These calculated values have been blurred a little, so none is exact

zinc-blende boron nitride, diffusion of interstitial Ga, q=+1 | approximate DFT (r2SCAN) | 3D migration energy barrier E_m 5.45 eV